- cubic UPa$_3$K$_4$O$_{12}$ (Im-3m): ML-r2SCAN meta-GGA direction-averaged phonon thermal conductivity of the isotopically pure crystal at 300 K from the Boltzmann transport equation with r2SCAN 4.3 W/(m·K)